# Properties predicted by machine learning for materials that may not exist (not calculations)

Calculations on Zn-site Al (AlZn) in ordered ZnSn₀.₅Si₀.₅P₂ (I4̄) with ML-hybrid DFT (HSE06) (remark: further charges may be stable) yield an ε(+1/0) − E_v of 1.9 eV.
With ML-r²SCAN+rVV10 with HSE06 band edges, we obtain for a Se-on-Sr antisite defect (SeSr) in Sr₂CaMgSe₄ (strontium calcium magnesium selenide) (P2/m) (remark: further charges may be stable) an ε(+1/0) − E_v of 0.6 eV.
With ML-DD-RSH-CAM, we obtain for N on O's site in Ca2PdO4 (Pbam) (remark: further charges may be stable) an ε(+1/0) − E_v of 0.9 eV.
Calculations on Cs-site La (LaCs) in Cs₂MgH₄ (cesium magnesium hydride) (I4/mmm) with ML-hybrid DFT (HSE06) (remark: further charges may be stable) yield an ε(+1/0) − E_v of 3.5 eV.
Calculations on Br on O's site in ZnSn(BO3)2 (R-3) with ML-DD-RSH-CAM (remark: further charges may be stable) yield an ε(+1/0) − E_v of 6.1 eV.
Calculations on Ni-site Os (OsNi) in Ta₂Ni₃S₈ (tantalum nickel sulfide) (Pbam) with ML-hybrid DFT (HSE06) (remark: further charges may be stable) yield an ε(+1/0) − E_v of 0.7 eV.
Calculations on Sc-site Zr (ZrSc) in CuScS₂ (copper scandium sulfide) (P3m1) with ML-DD-RSH-CAM (remark: further charges may be stable) yield an ε(+1/0) − E_v of 1.8 eV.
Calculations on Se-site Br (BrSe) in MgSe (magnesium selenide) (P6₃mc) with ML-r²SCAN+rVV10 with HSE06 band edges (remark: further charges may be stable) yield an ε(+1/0) − E_v of 3.6 eV.